# Values estimated by a neural network (not calculations)

1. SiO$_2$(100) [I-42d] grown on cubic CaS(100): ML-r²SCAN+rVV10 with HSE06 band edges valence band offset of SiO$_2$ with respect to CaS -2.8 eV
2. orthorhombic Cu$_2$MgSiS$_4$(010) grown on tetragonal Cu$_2$ZnSnS$_4$(001): ML-r²SCAN+rVV10 with HSE06 band edges valence band offset of Cu$_2$MgSiS$_4$ with respect to Cu$_2$ZnSnS$_4$ -0.7 eV
3. cubic RbCaF$_3$(100) grown on rhombohedral Ba$_3$V$_2$O$_8$(01-15): ML-r²SCAN+rVV10 with HSE06 band edges valence band offset of RbCaF$_3$ with respect to Ba$_3$V$_2$O$_8$ -2.0 eV
4. trigonal SrMg$_2$As$_2$(0001) grown on cubic Na$_3$OCl(100): ML-r²SCAN+rVV10 with HSE06 band edges valence band offset of SrMg$_2$As$_2$ with respect to Na$_3$OCl 2.4 eV
5. trigonal GaPO$_4$(0001) grown on orthorhombic Sb$_2$S$_3$(100): ML-r²SCAN+rVV10 with HSE06 band edges valence band offset of GaPO$_4$ with respect to Sb$_2$S$_3$ -2.6 eV
6. tetragonal BiOCl(001) grown on cubic KH(100): ML-r²SCAN+rVV10 with HSE06 band edges valence band offset of BiOCl with respect to KH -3.1 eV
7. cubic NaCl(110) grown on rhombohedral Al$_2$O$_3$(0001): ML-r²SCAN+rVV10 with HSE06 band edges valence band offset of NaCl with respect to Al$_2$O$_3$ 0.0 eV
8. cubic KBr(110) grown on tetragonal Si$_3$Ge(110) [diamond structure (100)], lattice match 2: ML-r²SCAN+rVV10 with HSE06 band edges valence band offset of KBr with respect to Si$_3$Ge -3.3 eV
9. orthorhombic Cs$_2$Se$_3$(010) grown on cubic CoAl$_2$O$_4$(100): ML-r²SCAN+rVV10 with HSE06 band edges valence band offset of Cs$_2$Se$_3$ with respect to CoAl$_2$O$_4$ 1.2 eV
10. P4mm BaTiO3(110) on I-42d CuInS2(110): ML-r²SCAN+rVV10 with HSE06 band edges valence band offset of BaTiO$_3$ with respect to CuInS$_2$ -2.5 eV
11. monoclinic Te$_2$O$_5$(001) grown on trigonal SnSe$_2$(0001): ML-r²SCAN+rVV10 with HSE06 band edges valence band offset of Te$_2$O$_5$ with respect to SnSe$_2$ -1.9 eV
12. rhombohedral SmSI(0001) grown on hexagonal WSe$_2$(0001): ML-r²SCAN+rVV10 with HSE06 band edges (remark: 4f levels left out) valence band offset of SmSI with respect to WSe$_2$ -1.6 eV
13. cubic InSb(100) grown on monoclinic ScAl$_3$N$_4$(010) [wurtzite (11-20)]: ML-r²SCAN+rVV10 with HSE06 band edges valence band offset of InSb with respect to ScAl$_3$N$_4$ 2.5 eV
14. orthorhombic MoO$_3$(100) grown on rhombohedral AgScO$_2$(01-12), lattice match 2: ML-r²SCAN+rVV10 with HSE06 band edges valence band offset of MoO$_3$ with respect to AgScO$_2$ -2.3 eV
15. cubic Mg$_2$Sn(110) grown on monoclinic PbTi$_3$O$_7$(100), lattice match 3: ML-r²SCAN+rVV10 with HSE06 band edges valence band offset of Mg$_2$Sn with respect to PbTi$_3$O$_7$ 2.9 eV
16. SnSe(010) [Cmcm] grown on hexagonal CrSi$_2$(10-10): ML-r²SCAN+rVV10 with HSE06 band edges valence band offset of SnSe with respect to CrSi$_2$ -0.1 eV
17. orthorhombic CaSnO$_3$(010) grown on cubic Cu$_2$O(110), lattice match 2: ML-r²SCAN+rVV10 with HSE06 band edges valence band offset of CaSnO$_3$ with respect to Cu$_2$O -2.2 eV
18. F-43m ScPtSb(100) on P63/mmc InSe(0001): ML-r²SCAN+rVV10 with HSE06 band edges valence band offset of ScPtSb with respect to InSe 1.5 eV
19. I4/mmm Ba2ZrO4(001) on I4/mmm BaO2(001): ML-r²SCAN+rVV10 with HSE06 band edges valence band offset of Ba$_2$ZrO$_4$ with respect to BaO$_2$ 0.2 eV
20. rhombohedral ZnTiO$_3$(0001) grown on rhombohedral Al$_2$O$_3$(0001): ML-r²SCAN+rVV10 with HSE06 band edges valence band offset of ZnTiO$_3$ with respect to Al$_2$O$_3$ -0.3 eV
21. orthorhombic SiSe$_2$(110) grown on tetragonal SnO$_2$(100): ML-r²SCAN+rVV10 with HSE06 band edges valence band offset of SiSe$_2$ with respect to SnO$_2$ 2.5 eV
22. trigonal Se(10-10) grown on tetragonal SnO$_2$(100), lattice match 2: ML-r²SCAN+rVV10 with HSE06 band edges valence band offset of Se with respect to SnO$_2$ 2.9 eV
23. cubic SiC$_2$N$_4$(100) grown on cubic RbCaF$_3$(100): ML-r²SCAN+rVV10 with HSE06 band edges valence band offset of SiC$_2$N$_4$ with respect to RbCaF$_3$ 2.1 eV
24. monoclinic CaAl$_4$O$_7$(100) grown on rhombohedral CaSnF$_6$(01-12): ML-r²SCAN+rVV10 with HSE06 band edges valence band offset of CaAl$_4$O$_7$ with respect to CaSnF$_6$ 3.6 eV